Approximate values from a learned model for real and hypothetical materials (not simulated directly).

formula; functional; remark; barrier height for holes going from the first layer to the second layer [eV]
β-AlxIn1−xGaO3 (x = 0.5)/β-(AlxGa1−x)2O3 (x = 0.125) heterojunction, coherently strained to (001)-oriented β-Al0.25In0.25Ga1.5O3; an ML model of a dielectric-dependent hybrid + spin-orbit coupling; this method failed a lab check; 0.16
LaAlxLu1−xO3 (x = 0.25)/BiInO3 heterojunction, coherently strained to (001)-oriented Sr0.5Pb0.5SnO3; an ML model of a dielectric-dependent hybrid + spin-orbit coupling; this method failed a lab check; -0.48
β-AlGaO3/β-(AlxGa1−x)2O3 (x = 0.375) heterojunction, coherently strained to (010)-oriented β-Al0.25Ga1.75O3; an ML model of a dielectric-dependent hybrid + spin-orbit coupling; this method failed a lab check; -0.03
NaSbO3/LaAlxSc1−xO3 (x = 0.25) heterojunction, coherently strained to (001)-oriented Ba0.5Pb0.5TiO3; an ML model of a dielectric-dependent hybrid + spin-orbit coupling; this method failed a lab check; -0.71
β-Al1.25In0.5Ga0.25O3/β-Ga2O3 heterojunction, coherently strained to (010)-oriented β-Al1.25In0.5Ga0.25O3; an ML model of a dielectric-dependent hybrid + spin-orbit coupling; this method failed a lab check; -0.17
Ba0.5Pb0.5Hf0.25Ti0.75O3/K0.5Na0.5SbO3 on SrTiO3(001); an ML model of a dielectric-dependent hybrid + spin-orbit coupling; this method failed a lab check; 1.53
La0.5Bi0.5Al0.75Sc0.25O3/KNbO3 on NaTa0.75Nb0.25O3(001); an ML model of a dielectric-dependent hybrid + spin-orbit coupling; this method failed a lab check; 0.50
β-AlxIn1−xGaO3 (x = 0.75)/β-Al1.25In0.5Ga0.25O3 heterojunction, coherently strained to (001)-oriented β-Al0.5Ga1.5O3; an ML model of a dielectric-dependent hybrid + spin-orbit coupling; this method failed a lab check; 0.03
LaxBi1−xLuO3 (x = 0.5)/SrZrO3 heterojunction, coherently strained to (001)-oriented BaSnO3; an ML model of a dielectric-dependent hybrid + spin-orbit coupling; this method failed a lab check; 1.30
SrZrxTi1−xO3 (x = 0.5)/PbTiO3 heterojunction, coherently strained to (001)-oriented NdGaO3; an ML model of a dielectric-dependent hybrid + spin-orbit coupling; this method failed a lab check; -1.44
NaTaO3/PbGeO3 heterojunction, coherently strained to (001)-oriented KTaO3; an ML model of a dielectric-dependent hybrid + spin-orbit coupling; this method failed a lab check; -0.97
K0.5Ag0.5Nb0.5Sb0.5O3/KNbO3 heterojunction, coherently strained to (001)-oriented NdScO3; an ML model of a dielectric-dependent hybrid + spin-orbit coupling; this method failed a lab check; -0.12
β-Al1.25In0.5Ga0.25O3/β-AlIn0.25Ga0.75O3 on β-Al0.5Ga1.5O3(001); an ML model of a dielectric-dependent hybrid + spin-orbit coupling; this method failed a lab check; 0.08
PbZrxTi1−xO3 (x = 0.5)/BaSnxTi1−xO3 (x = 0.25) heterojunction, coherently strained to (001)-oriented PrScO3; an ML model of a dielectric-dependent hybrid + spin-orbit coupling; this method failed a lab check; 0.95
β-In0.25Ga1.75O3/β-Al1.25In0.25Ga0.5O3 on β-AlGaO3(010); an ML model of a dielectric-dependent hybrid + spin-orbit coupling; this method failed a lab check; 0.15
β-(AlxIn1−x)2O3 (x = 0.75)/β-AlGaO3 heterojunction, coherently strained to (−201)-oriented β-In0.5Ga1.5O3; an ML model of a dielectric-dependent hybrid + spin-orbit coupling; this method failed a lab check; -0.05
PbSnO3/CaxPb1−xSnO3 (x = 0.5) heterojunction, coherently strained to (001)-oriented La0.5Y0.5Sc0.5Lu0.5O3; an ML model of a dielectric-dependent hybrid + spin-orbit coupling; this method failed a lab check; -0.10
AgNbO3/PbTiO3 heterojunction, coherently strained to (001)-oriented Sr0.5Ca0.5SnO3; an ML model of a dielectric-dependent hybrid + spin-orbit coupling; this method failed a lab check; -0.29
β-Al0.5In0.5GaO3/β-Al1.5In0.25Ga0.25O3 on β-Al0.25Ga1.75O3(−201); an ML model of a dielectric-dependent hybrid + spin-orbit coupling; this method failed a lab check; 0.62
CaSnO3/SrSnO3 heterojunction, coherently strained to (001)-oriented AgTaO3; an ML model of a dielectric-dependent hybrid + spin-orbit coupling; this method failed a lab check; -0.05
β-(AlxGa1−x)2O3 (x = 0.25)/β-Al0.5In0.25Ga1.25O3 heterojunction, coherently strained to (−201)-oriented β-Al1.25Ga0.75O3; an ML model of a dielectric-dependent hybrid + spin-orbit coupling; this method failed a lab check; -0.25
KxAg1−xTaO3 (x = 0.5)/BaxSr1−xZrO3 (x = 0.5) heterojunction, coherently strained to (001)-oriented CaSnO3; an ML model of a dielectric-dependent hybrid + spin-orbit coupling; this method failed a lab check; 0.56
β-Al1.25In0.25Ga0.5O3/β-(InxGa1−x)2O3 (x = 0.125) heterojunction, coherently strained to (010)-oriented β-Al0.25In0.5Ga1.25O3; an ML model of a dielectric-dependent hybrid + spin-orbit coupling; this method failed a lab check; -0.11
β-AlInO3/β-Al0.75Ga1.25O3 on β-Al0.5Ga1.5O3(010); an ML model of a dielectric-dependent hybrid + spin-orbit coupling; this method failed a lab check; 0.07
LaScO3/SrSnxTi1−xO3 (x = 0.75) heterojunction, coherently strained to (001)-oriented GdScO3; an ML model of a dielectric-dependent hybrid + spin-orbit coupling; this method failed a lab check; 0.51
SrxPb1−xHfO3 (x = 0.5)/BaxSr1−xTiO3 (x = 0.5) heterojunction, coherently strained to (001)-oriented AgNbO3; an ML model of a dielectric-dependent hybrid + spin-orbit coupling; this method failed a lab check; 0.60
β-AlGaO3/β-AlxIn1−xGaO3 (x = 0.5) heterojunction, coherently strained to (−201)-oriented β-Ga2O3; an ML model of a dielectric-dependent hybrid + spin-orbit coupling; this method failed a lab check; -0.58
SrSnO3/LaAlxSc1−xO3 (x = 0.25) heterojunction, coherently strained to (001)-oriented LaScO3; an ML model of a dielectric-dependent hybrid + spin-orbit coupling; this method failed a lab check; -0.65
SrGeO3/CaxPb1−xSnO3 (x = 0.5) heterojunction, coherently strained to (001)-oriented Sr0.5Pb0.5HfO3; an ML model of a dielectric-dependent hybrid + spin-orbit coupling; this method failed a lab check; -0.33
K0.5Ag0.5SbO3/AgNbO3 on PrScO3(001); an ML model of a dielectric-dependent hybrid + spin-orbit coupling; this method failed a lab check; -0.31
β-Al0.75Ga1.25O3/β-AlGaO3 on β-Al1.25In0.5Ga0.25O3(010); an ML model of a dielectric-dependent hybrid + spin-orbit coupling; this method failed a lab check; 0.03
NaTaO3/BiScO3 heterojunction, coherently strained to (001)-oriented LaInO3; an ML model of a dielectric-dependent hybrid + spin-orbit coupling; this method failed a lab check; -0.53